Machine-learning estimates, not calculations

Q: What does estimated HSE give for K in an interstitial position neighboring a N substitutional on C (K(i)–N(C)) in zinc-blende carborundum?
A: The binding energy (positive if they attract) (between neutral defects) is -0.16 eV.

Q: What does ML-estimated HSE give for Mn in an interstitial position neighboring a single vacancy (Mn(i)–Va(Si)) in elemental silicon-I?
A: The binding energy (positive if they attract) (between neutral defects) is 3.11 eV.

Q: What does ML-HSE give for a Zn substitutional on Ga neighboring a Ba substitutional on Ga (ZnGa–BaGa) in wurtzite gallium mononitride in P6_3mc, no. 186?
A: The binding energy (positive if they attract) (Ba_Ga(+1) + Zn_Ga(-1) → Ba_Ga–Zn_Ga(0)) is 0.86 eV.

Task: estimate the ML-predicted HSE result for Li in an interstitial position neighboring a Ti substitutional on Hf (Li(i)–Ti(Hf)) in o-hafnium(IV) oxide in Pca2_1, no. 29.
Answer: binding energy (positive if they attract) (between neutral defects) 2.53 eV

Task: estimate the surrogate HSE result for a Zr substitutional on Al neighboring a Sb substitutional on Al (ZrAl–SbAl) in wurtzite aluminium nitride.
Answer: binding energy (positive if they attract) (Fermi level at the valence band's top) -1.01 eV

Task: estimate the surrogate HSE result for Si on O's site next to Sn on Ga's site in beta-Ga2O3 in C2/m.
Answer: binding energy (positive if they attract) (Si_O(+4) + Sn_Ga(+1) → Si_O–Sn_Ga(+5)) -1.11 eV

Q: What does surrogate HSE give for Na in an interstitial position neighboring Be in an interstitial position (Na(i)–Be(i)) in monoclinic zirconium(IV) oxide in P2_1/c, no. 14?
A: The binding energy (positive if they attract) (between neutral defects) is 0.48 eV.

Q: What does ML-predicted HSE give for Ga on N's site next to Ti on Si's site in β-Si3N4 in P63/m?
A: The binding energy (positive if they attract) (Ga_N(0) + Ti_Si(-1) → Ga_N–Ti_Si(-1)) is 0.78 eV.

Q: What does ML-predicted HSE give for Lu on Al's site next to interstitial Na in θ-Al2O3 in C2/m?
A: The binding energy (positive if they attract) (Fermi level at the valence band's top) is -0.09 eV.

Q: What does estimated HSE give for Si on As's site next to interstitial K in zinc-blende GaAs in F-43m?
A: The binding energy (positive if they attract) (Fermi level at the conduction band's bottom) is 0.39 eV.